Machine-learning estimates for real and hypothetical materials (not first-principles results)

According to ML-DFT (r2SCAN), Y5N4 in I4/m (remark: without LO-TO splitting) has a top zone-centre optical mode of 471 cm-1.